Approximate values from a learned model for known or invented materials:

K2 Pu1 S6 Sc2 [No. 12], barium-for-potassium substitution (Ba_{K}), at the defect's most favorable μ limit; ML-r2SCAN+rVV10 with HSE06 band edges (remark: further charges may be stable); formation energy for EF in the middle of the band gap -0.43 eV
B1 Cu1 Se2 [No. 122], gold-for-copper substitution (Au_{Cu}); an ML model of the study of a defect (r2SCAN, against HSE06's band edges) (remark: further charges may be stable); defect formation energy at mid-gap under the most favorable growth conditions 0.78 eV
O4 Zn2 Zr1 [No. 95], chromium-for-zinc substitution (Cr_{Zn}), at the defect's most favorable μ limit; ML-r2SCAN with HSE06 band edges (remark: further charges may be stable); formation energy for EF in the middle of the band gap -0.51 eV
Ge1 Sc2 Se4 [No. 227], scandium vacancy (V_{Sc}), at the defect's most favorable μ limit; ML-r2SCAN+rVV10 with HSE06 band edges (remark: further charges may be stable); formation energy for EF in the middle of the band gap -0.23 eV
LiNpO3 [R3c], Ti on Np's site, in the growth that favours it most; ML-r2SCAN with HSE06 band edges (remark: further charges may be stable); formation energy for EF in the middle of the band gap 1.06 eV
cubic pyrochlore Sc2Ge2O7, oxygen vacancy (V_{O}), at the defect's most favorable μ limit; ML-r2SCAN with HSE06 band edges (remark: further charges may be stable); formation energy for EF in the middle of the band gap 1.05 eV
Ga1 La3 Te6 [No. 36], lanthanum vacancy (V_{La}), at the defect's most favorable μ limit; ML-r2SCAN+rVV10 with HSE06 band edges (remark: further charges may be stable); formation energy for EF in the middle of the band gap 1.61 eV
Cu1 In1 S1 Se1 [No. 9], cobalt-for-indium substitution (Co_{In}), at the defect's most favorable μ limit; ML-r2SCAN with HSE06 band edges (remark: further charges may be stable); formation energy for EF in the middle of the band gap 0.41 eV
O2 Te1 [No. 19], magnesium in an interstitial position (Mg_{i}), at the defect's most favorable μ limit; ML-r2SCAN with HSE06 band edges (remark: further charges may be stable); formation energy for EF in the middle of the band gap 2.37 eV
Na4Cr3NpS8 [R-3m], N on S's site, in the growth that favours it most; ML-r2SCAN with HSE06 band edges (remark: further charges may be stable); formation energy for EF in the middle of the band gap 2.12 eV
F6 In1 Li3 [No. 33], native lithium interstitial (Li_{i}), at the defect's most favorable μ limit; ML-r2SCAN with HSE06 band edges (remark: further charges may be stable); formation energy for EF in the middle of the band gap -0.96 eV
Ge1 Hf1 Li2 O5 [No. 129], lithium vacancy (V_{Li}), at the defect's most favorable μ limit; ML-r2SCAN with HSE06 band edges (remark: further charges may be stable); formation energy for EF in the middle of the band gap -0.03 eV
ordered CdSe0.5S0.5 [No. 115], ruthenium-for-cadmium substitution (Ru_{Cd}), at the defect's most favorable μ limit; ML-r2SCAN+rVV10 with HSE06 band edges (remark: further charges may be stable); formation energy for EF in the middle of the band gap 1.77 eV
Mg1 S4 Sc2 [No. 227], thallium-for-magnesium substitution (Tl_{Mg}), at the defect's most favorable μ limit; ML-r2SCAN with HSE06 band edges (remark: further charges may be stable); formation energy for EF in the middle of the band gap 0.18 eV
Al4Cr2Ag2SeO9 [P21/m], interstitial O, in the growth that favours it most; ML-r2SCAN with HSE06 band edges (remark: further charges may be stable); formation energy for EF in the middle of the band gap 2.72 eV
O1 Se3 Zn4 [No. 160], native selenium interstitial (Se_{i}), at the defect's most favorable μ limit; ML-r2SCAN+rVV10 with HSE06 band edges (remark: further charges may be stable); formation energy for EF in the middle of the band gap 2.08 eV
InBAs2 [P-4m2], Se on As's site; an ML model of the study of a defect (r2SCAN+rVV10, against HSE06's band edges) (remark: further charges may be stable); defect formation energy at mid-gap under the most favorable growth conditions 0.82 eV
Ge2 In6 O9 Pt1 [No. 225], aluminum-for-germanium substitution (Al_{Ge}), at the defect's most favorable μ limit; ML-r2SCAN with HSE06 band edges (remark: further charges may be stable); formation energy for EF in the middle of the band gap 0.40 eV
Cs1 O8 Sc1 W2 [No. 164], oxygen vacancy (V_{O}), at the defect's most favorable μ limit; ML-r2SCAN with HSE06 band edges (remark: further charges may be stable); formation energy for EF in the middle of the band gap 1.27 eV
PrTeI [Pmmn], interstitial Al; an ML model of the study of a defect (r2SCAN+rVV10, against HSE06's band edges) (remark: further charges may be stable); defect formation energy at mid-gap under the most favorable growth conditions 1.10 eV
Bi2 Ca1 Mg2 [No. 164], tin-for-bismuth substitution (Sn_{Bi}), at the defect's most favorable μ limit; ML-r2SCAN+rVV10 with HSE06 band edges (remark: further charges may be stable); formation energy for EF in the middle of the band gap 0.04 eV
O2 S1 [No. 92], oxygen vacancy (V_{O}), at the defect's most favorable μ limit; ML-r2SCAN with HSE06 band edges (remark: further charges may be stable); formation energy for EF in the middle of the band gap 0.91 eV
CuGaO2 [R-3m, #166], Pr atom occupying a Cu lattice site, in the growth that favours it most; ML-r2SCAN with HSE06 band edges (remark: further charges may be stable); formation energy for EF in the middle of the band gap 4.56 eV
O8 V2 W1 [No. 8], hydrogen in an interstitial position (H_{i}), at the defect's most favorable μ limit; ML-r2SCAN with HSE06 band edges (remark: further charges may be stable); formation energy for EF in the middle of the band gap -0.85 eV